B₅Be₆CoZr₇ (P6̄2m) by ML-r²SCAN => plasma energy 2.8 eV
RuO₂ on Si(100), with P segregated at the interface by ML-r²SCAN => areal energy density of the interface -4.1 J/m2
Ge₄₆S₃₆Zn₁₈ glass by ML-r2SCAN+rVV10 (remark: a learned potential made the glass) => energy of formation -0.2 eV per atom
antimony (Sb) (I4/mmm), dilute Zr solute by ML-r²SCAN => solution energy E_sol (elemental solute reference) -0.6 eV
Ca2Ir4CuGe3 (P-4m2) by ML-r²SCAN => G 46 GPa
CaNTe (P2₁/c) by ML-r2SCAN+rVV10 => predicted energy gap 1.9 eV
SiO₂-MgO-B₂O₃ glass (molar ratio 59.9:33.2:7) by ML-r²SCAN (remark: a learned potential made the glass) => total dielectric constant (electronic + ionic) 5.6
WRh₃ on AlGaN₂(0001) by ML-r²SCAN => areal energy density of the interface 1.6 J/m2